Estimates for ideal, clean interfaces

* Pd(111) on Si-ended Mo3Si(110) (A15 structure): ML-predicted r2SCAN+rVV10 (remark: this method has passed no lab check, and failed one on pairs that react) work of separation 4.47 J/m^2
* Ti2AlC(0001)/Mo3B2(100) interface: ML-predicted r2SCAN+rVV10 work of separation 4.9 J/m^2
* PaN(100)/AlAs(100) interface: ML-predicted r2SCAN+rVV10 (remark: this method failed a lab check: work of separation) work of separation 1.79 J/m^2
* R-3m Bi2Te2Se(0001) on P-3m1 CaMg2As2(0001): ML-predicted r2SCAN+rVV10 work of separation 0.51 J/m^2
* P4132 Nb3Al2C(110) on Fm-3m Ni(110): ML-predicted r2SCAN+rVV10 work of separation 4.53 J/m^2
* MgAg(100)/CoGa(110) interface: ML-predicted r2SCAN+rVV10 work of separation 2.17 J/m^2
* Ca2SnO4(010)/RuSi(100) interface: ML-predicted r2SCAN+rVV10 work of separation 1.76 J/m^2
* CoSn(20-21)/fcc Co(100) interface: ML-predicted r2SCAN+rVV10 work of separation 3.35 J/m^2
* W2B(101)/LuS(100) interface: ML-predicted r2SCAN+rVV10 work of separation 3.07 J/m^2
* TiSi2(001) (Fddd)/TiRe(100) interface: ML-predicted r2SCAN+rVV10 work of separation 5.24 J/m^2
* I4/mmm Y2BiO2(001) on I-42m Cu2ZnGeSe4(001): ML-predicted r2SCAN+rVV10 (remark: this method failed a lab check: work of separation) work of separation 2.5 J/m^2
* Pm-3m LaZn(100) on Fm-3m TaN(100): ML-predicted r2SCAN+rVV10 work of separation 2.13 J/m^2
* interface between Li(110) and Y2Si2O7(110) (thortveitite type): ML-predicted r2SCAN+rVV10 (remark: this method failed a lab check: a work of adhesion's change between two substrates) work of separation 1.21 J/m^2
* Hf3Si2(100)/CuSe2(010) interface: ML-predicted r2SCAN+rVV10 work of separation 3.68 J/m^2